Properties predicted by machine learning for materials that may not exist

crystal & symmetry & system & method & remark & formation energy with Fermi level at valence band top (charge +2) [eV] \\
\hline
InAl2As3 & #9 & antisite As on the In sublattice, in the growth that favours it most & ML-r²SCAN+rVV10 with HSE06 band edges & further charges may be stable & 0.24 \\